| Compound | Space group | Functional | Result |
|---|---|---|---|
| Sn6SiO8 | P21 | ML-DFT-r2SCAN | orientation-averaged linear expansion coefficient α(300 K) 12.4 10⁻⁶/K |
| C12H17IO3 | P21, monoclinic | ML-DFT-r2SCAN | orientation-averaged linear expansion coefficient α(300 K) 25.3 10⁻⁶/K |
| K3NaMg2Ge2S8 | C2, monoclinic | ML-DFT-r2SCAN | orientation-averaged linear expansion coefficient α(300 K) 24.5 10⁻⁶/K |
| CaZnRhSi2 | I-4m2, tetragonal | ML-r2SCAN, quasi-harmonic to first order | r2SCAN-calculated average linear thermal expansivity at room temperature 12.6 10⁻⁶/K |
| Bi3Mo4Pt6Au3O34 | P4mm, tetragonal | ML-r2SCAN+rVV10, quasi-harmonic to first order | r2SCAN-calculated average linear thermal expansivity at room temperature 4.4 10⁻⁶/K |
| Ho2NiGe6 | Amm2, orthorhombic | ML-DFT-r2SCAN | orientation-averaged linear expansion coefficient α(300 K) 12.3 10⁻⁶/K |
| Sb3Te | Pm-3n | ML-DFT-r2SCAN | orientation-averaged linear expansion coefficient α(300 K) 17.7 10⁻⁶/K |
| Ti2RhIrAs2 | Pm, monoclinic | ML-r2SCAN, quasi-harmonic to first order | r2SCAN-calculated average linear thermal expansivity at room temperature 7.1 10⁻⁶/K |
| Sc3CuTe5 | Cmcm, orthorhombic | ML-r2SCAN, quasi-harmonic to first order | r2SCAN-calculated average linear thermal expansivity at room temperature 14.8 10⁻⁶/K |
| MnFe15B32 | Pm, monoclinic | ML-r2SCAN, quasi-harmonic to first order | r2SCAN-calculated average linear thermal expansivity at room temperature 6.4 10⁻⁶/K |
| FeTiS | F-43m | ML-r2SCAN, quasi-harmonic to first order | r2SCAN-calculated average linear thermal expansivity at room temperature 7.7 10⁻⁶/K |
| La4Sn2P | P-1, triclinic | ML-r2SCAN+rVV10, quasi-harmonic to first order | r2SCAN-calculated average linear thermal expansivity at room temperature 10.4 10⁻⁶/K |